{"formula": "TiOs/GaN(000-1) interface", "xc": "ML-r2SCAN", "areal energy density of the interface [J m⁻²]": 2.05}
{"formula": "cubic YPt2(110) on top of hexagonal YSF(0001)", "xc": "ML-r2SCAN+rVV10", "remark": "this method failed a lab check", "separation work [J m⁻²]": 1.44}
{"formula": "rhombohedral KYS2(0001)/cubic NaBr(100) heterojunction", "xc": "ML-r2SCAN+rVV10 with HSE06 band edges", "VBO (film − the substrate) [eV]": 3.67}
{"formula": "monoclinic ZrHf2S6", "sg": "C2/m", "case": "In_Zr defect", "xc": "ML-HSE06", "remark": "further charges may be stable", "acceptor level (0/-) above E_v [eV]": 0.15}
{"formula": "rhombohedral BaLa6C4Fe3GaO24", "sg": "R3", "xc": "ML-HSE06", "estimated band gap E_g [eV]": 3.54}
{"formula": "Pt3Sn(111)/single-layer BiOCl contact", "xc": "ML-r2SCAN+rVV10 with HSE06 band edges", "remark": "this method failed a lab check", "electron Schottky barrier [eV]": 0.28}
{"formula": "orthorhombic NiBiSe", "sg": "Pmn21", "case": "Bi and Ni on each other's sites, charge: 0", "xc": "ML-r2SCAN", "total energy change on exchanging the positions of two nearby atoms [eV]": 2.53}
{"formula": "orthorhombic Nb15RuN16", "sg": "Fmm2", "case": "(100)-oriented surface", "xc": "ML-r2SCAN", "surface energy [J m⁻²]": 2.17}
{"formula": "GaN/Ti0.9Sn0.1O1.9 interface", "xc": "ML-r2SCAN with hybrid band edges", "remark": "a learned potential made the glass; this method failed a lab check", "conduction band offset (CBO, barrier for electrons) [eV]": 0.51}
{"formula": "cubic Ga6CoBa", "sg": "P-43m", "xc": "ML-r2SCAN", "estimated band gap E_g [eV]": 0.00}
{"formula": "monoclinic Pa3LaSr3O12", "sg": "C2", "xc": "ML-r2SCAN", "hole effective mass m_h* [mₑ]": 2.50}
{"formula": "NaLi6BiO6", "sg": "R-3m", "xc": "ML-r2SCAN", "electronic contribution to the dielectric constant from r2SCAN": 3.36}
{"formula": "tetragonal AlAgCa6", "sg": "I4/mmm", "xc": "ML-r2SCAN", "bulk modulus [GPa]": 24.3}
{"formula": "Ga3Pd on HfO2", "xc": "ML-r2SCAN", "remark": "a learned potential made the glass", "work of separation with slabs frozen at the interface geometry [J m⁻²]": 0.77}
{"formula": "NbTe2", "sg": "P6222", "case": "neutral Te vacancy, Te-rich", "xc": "ML-r2SCAN", "formation energy E_f [eV]": 2.56}
{"formula": "tetragonal NiMn2F6", "sg": "P42/mnm", "xc": "ML-r2SCAN+U and HSE06", "total (electronic + ionic) dielectric constant": 6.39}
{"formula": "orthorhombic RhNi2ScB", "sg": "Pmm2", "xc": "ML-r2SCAN", "E_form [eV atom⁻¹]": -0.57}
{"formula": "triclinic NpCu2Cs2Te4", "sg": "P-1", "xc": "ML-r2SCAN+rVV10", "effective mass of electrons [mₑ]": 4.3}
{"formula": "tetragonal Sn", "sg": "I41/amd", "case": "dilute Ag solute", "xc": "ML-r2SCAN", "heat of solution ΔH_sol from the pure element [eV]": 0.42}
{"formula": "Pt(111)/single-layer SnSe contact", "xc": "ML-r2SCAN+rVV10", "unrelaxed interfacial cleavage energy [J m⁻²]": 1.91}
{"formula": "monoclinic Sr3NF3", "sg": "P21/m", "case": "Sr_i defect", "xc": "ML-HSE06", "remark": "further charges may be stable", "donor level (+/0) above E_v [eV]": 2.67}
{"formula": "single-layer WSe2/Nb0.8Si0.2O2.4 interface", "xc": "ML-r2SCAN with hybrid band edges", "remark": "a learned potential made the glass; this method failed a lab check", "conduction band offset (CBO, barrier for electrons) [eV]": -0.42}
{"formula": "monolayer PdS2 on TaN(100)", "xc": "ML-r2SCAN+rVV10 with HSE06 band edges", "remark": "this method failed a lab check", "electron Schottky barrier [eV]": 0.97}
{"formula": "Pd6Au2Bi", "sg": "C2/m", "xc": "ML-r2SCAN", "remark": "without LO-TO splitting", "highest phonon wavenumber at q = 0 (without LO–TO splitting) [cm-1]": 193}